Machine-learning estimates, not calculations

1. β-Ga$_{2}$O$_{3}$ in C2/m, defect pair of a B-for-Ga substitution and a Sr-for-Ga substitution: estimated HSE06 binding energy (positive if they attract) (between neutral defects) 1.06 eV
2. anatase TiO2 in I41/amd, vacancy of Ti next to interstitial Ni: estimated HSE06 binding energy (positive if they attract) (Fermi level at mid-gap) 1.91 eV
3. cubic Y$_{2}$O$_{3}$ in Ia$\bar{3}$, defect pair of a Ge-for-Y substitution and an In-for-Y substitution: ML-predicted HSE06 binding energy (positive if they attract) (Fermi level at the conduction band's bottom) -0.5 eV
4. cubic GaP, defect pair of a Ge-for-Ga substitution and interstitial Mn: surrogate HSE06 binding energy (positive if they attract) (between neutral defects) 0.51 eV
5. wurtzite AlN in P6$_{3}$mc, defect pair of a Ti-for-Al substitution and interstitial Cr: ML-predicted HSE06 binding energy (positive if they attract) (Ti_Al(0) + Cr_i(+1) → Ti_Al–Cr_i(+1)) 0.85 eV
6. rutile SnO$_{2}$ in P4$_{2}$/mnm, defect pair of a Mg-for-Sn substitution and interstitial Fe: ML-predicted HSE06 binding energy (positive if they attract) (Fermi level at mid-gap) 3 eV
7. 4H-SiC, defect pair of a Ti-for-C substitution and interstitial Li: ML-estimated HSE06 binding energy (positive if they attract) (between neutral defects) 1.33 eV
8. BN in F$\bar{4}$3m, defect pair of a Hf-for-B substitution and the N vacancy: surrogate HSE06 binding energy (positive if they attract) (Hf_B(+1) + v_N(+1) → Hf_B–v_N(+2)) 1.3 eV
9. hexagonal GaN, defect pair of a Cd-for-Ga substitution and a Sr-for-Ga substitution: surrogate HSE06 binding energy (positive if they attract) (Cd_Ga(-1) + Sr_Ga(-1) → Cd_Ga–Sr_Ga(-2)) -0.48 eV
10. C in Fd$\bar{3}$m, defect pair of an As substitutional and a Pd substitutional: ML-estimated HSE06 binding energy (positive if they attract) (As_C(+1) + Pd_C(-2) → As_C–Pd_C(-1)) 3.2 eV
11. diamond-cubic Ge in Fd-3m, Se on Ge's site next to interstitial Li: ML-predicted HSE06 binding energy (positive if they attract) (Se_Ge(+2) + Li_i(+1) + 2 e⁻ → Se_Ge–Li_i(+1)) 0.16 eV
12. beta-Si$_{3}$N$_{4}$, defect pair of an I-for-N substitution and a Ta-for-Si substitution: surrogate HSE06 binding energy (positive if they attract) (I_N(0) + Ta_Si(0) → I_N–Ta_Si(0)) 1.49 eV